# Surrogate-model predictions for known or invented materials (not calculations)

With ML-r2SCAN+rVV10, we obtain for the (010) surface of SeOF2 in #29 a specific surface energy of 0.18 J/m². Calculations on the (110) surface of Ba2ThO4 in #55 with ML-r2SCAN+rVV10 yield a specific surface energy of 0.93 J/m². With ML-r2SCAN+rVV10, we obtain for the (0001) surface of InEr3Te4 in #160 a specific surface energy of 0.31 J/m². Calculations on the (10-10) surface of MgIrB in #180 with ML-r²SCAN yield a specific surface energy of 1.86 J/m². With ML-r²SCAN, we obtain for the (103) surface of SrMg2P2 in #139 a specific surface energy of 0.60 J/m². Calculations on the (10-14) surface of Bi3O3Cr in R-3 with ML-r²SCAN yield a specific surface energy of 0.35 J/m². With ML-r²SCAN, we obtain for the (100) surface of CuAu3 in Pm-3m a specific surface energy of 1.15 J/m². With ML-r2SCAN+rVV10, we obtain for the (11-23) surface of LaFe3 in #166 a specific surface energy of 1.50 J/m². With ML-r²SCAN, we obtain for the (111) surface of LiLa4CrO8 in #65 a specific surface energy of 1.09 J/m². Calculations on the (113) surface of Mg2Fe18Ge3Pt4O3 in #123 with ML-r²SCAN yield a specific surface energy of 1.58 J/m². Calculations on the (001) surface of La9YSn2 in #123 with ML-LDA yield a specific surface energy of 0.92 J/m². Calculations on the (102) surface of S4GeSb2Te in #82 with ML-r2SCAN+rVV10 yield a specific surface energy of 0.30 J/m². With ML-r²SCAN, we obtain for the (100) surface of Ba2Cu(BO3)2 in #14 a specific surface energy of 0.60 J/m². Calculations on the (010) surface of ordered Cs0.25Rb0.75BaHgSb in #9 with ML-r²SCAN yield a specific surface energy of 0.35 J/m². Calculations on the (213) surface of La12Er5In3Fe6Sn15 in #140 with ML-r2SCAN+rVV10 yield a specific surface energy of 1.23 J/m². Calculations on the (11-22) surface of Zr5As3 in #193 with ML-r²SCAN yield a specific surface energy of 1.36 J/m². Calculations on the (10-10) surface of Gd9Al3O2 in #164 with ML-r²SCAN yield a specific surface energy of 1.08 J/m². With ML-r²SCAN, we obtain for the (121) surface of Sr4Al6MoO16 in #82 a specific surface energy of 1.21 J/m². Calculations on the (11-2) surface of ZnSiAsP in #9 with ML-r²SCAN yield a specific surface energy of 0.90 J/m². With ML-r²SCAN, we obtain for the (121) surface of Ti3Co4Ge2Si2 in #71 a specific surface energy of 2.09 J/m². Calculations on the (001) surface of Cs3Cl in #2 with ML-r2SCAN+rVV10 yield a specific surface energy of 0.12 J/m². With ML-r²SCAN, we obtain for the (112) surface of Nb4ZnGa4Cu7 in P-4m2 a specific surface energy of 1.87 J/m². With ML-r²SCAN, we obtain for the (311) surface of MgTiAl4 in F-43m a specific surface energy of 1.18 J/m². With ML-r²SCAN, we obtain for the (001) surface of CaSc2S2F4 in I4/mmm a specific surface energy of 0.51 J/m².